* MgNiS2 (P-4m2): ML-HSE below-bandgap Fresnel reflectance 0.159
* YMg5Rh2 (Immm): ML-r²SCAN elastic tensor component C66 44.6 GPa
* SrTiGe2O7 (C2), at 300 K: ML-r²SCAN tunnelling contribution as a percentage of thermal conductivity 13.4
* NaNd2SbO6 (C2/m): ML-r²SCAN elastic tensor component C33 193 GPa